{"compound": "In6NiRh3Au2", "space_group": "P4/mmm", "method": "ML-r2SCAN", "elastic constant (C11) [GPa]": 163}
{"compound": "Ca2Hf3GeSe7S3", "space_group": "P-1", "method": "ML-HSE06", "estimated least direct gap with spin-orbit coupling [eV]": 1.67}
{"compound": "ZnCu2WO6", "space_group": "R3", "method": "ML-r2SCAN+U and HSE06", "ionic permittivity": 17.6}
{"compound": "SnV4O12", "space_group": "C2/c", "system": "at 300 K", "method": "ML-r2SCAN", "median lifetime (heat carriers) [ps]": 1.79}